Compound, Symmetry, Method, Result
orthorhombic Ho2TeS2, Immm, ML-DFT (r2SCAN), electronic permittivity 6.2
orthorhombic Ag2ZnCS4, Pmn21, ML-DFT (r2SCAN), electronic permittivity 6.1
Ho2Mn2Zn3Ag3P4S10, C2/m, ML-DFT (r2SCAN), electronic permittivity 7.7
monoclinic LaAc3Te6, P2/c, ML-DFT (r2SCAN), electronic permittivity 7.3
triclinic K2Sb4S7, P-1, "ML-HSE06, on the structure from r2SCAN+rVV10", electronic permittivity in HSE06 6.4
SrMgMo4O14, I4, ML-hybrid DFT (HSE06), electronic permittivity 3.1
rhombohedral ordered Hg0.4Zn0.6O, R32, ML-DFT (r2SCAN), electronic permittivity 5.1
hexagonal Gd(OH)3 (gadolinium hydroxide), P63/m, ML-DFT (r2SCAN), electronic permittivity 3.2
Mg8Tl4Se3S9, P21, ML-r2SCANh, electronic permittivity 5.3
tetragonal ordered Ba0.5Ca0.5MgF4, I-4, ML-DFT (r2SCAN), electronic permittivity 2.1
ThCu2Si3O10, P21, ML-hybrid DFT (HSE06), electronic permittivity 3.1
orthorhombic Ba3Ac4WBr6N6, Pmn21, ML-hybrid DFT (HSE06), electronic permittivity 4.4
Cs2RbCoH6, Iba2, ML-hybrid DFT (HSE06), electronic permittivity 2.9
tetragonal RaAg2O4, I41/a, ML-DFT (r2SCAN), electronic permittivity 7.1
BaCN2, Pnma, ML-DFT (r2SCAN), electronic permittivity 3.2
triclinic Rb5Hf2V2NiO12, P-1, "ML-HSE06, on the structure from r2SCAN+U", electronic permittivity 3.3
monoclinic TiC5H5Cl3, P21/m, ML-hybrid DFT (HSE06), electronic permittivity 3.2
monoclinic CdAlSbSe, P21, ML-DFT (r2SCAN), electronic permittivity by r2SCAN 8
monoclinic RaCu2Sn2Sb2O12, P21, ML-r2SCAN+U and HSE06, electronic permittivity 3.8
orthorhombic ScHfC2N5, Cmcm, ML-DFT (r2SCAN), electronic permittivity by r2SCAN 5.5
Li2IrF6, P42/mnm, ML-hybrid DFT (HSE06), electronic permittivity 2.4
CdTiO3, R-3, ML-DFT (r2SCAN), electronic permittivity 5.2
triclinic SmTm3C6N12, P-1, ML-hybrid DFT (HSE06), electronic permittivity 3.9
monoclinic Hf3Mn2Ga10H10O30, C2/c, ML-hybrid DFT (HSE06), electronic permittivity 3.4